# ML estimates (not first-principles results)

Q: What does ML-r²SCAN with HSE06 band edges give for N on O's site in ZnAl10O16 [R3m] (in the growth that favours it most) (remark: further charges may be stable)?
A: The defect formation energy E^f for a mid-gap Fermi level is 1.52 eV.

Q: What does ML-r2SCAN give for LaRh4Ru8 [I4/mmm, tetragonal]?
A: The unscreened plasma frequency is 4.27 eV.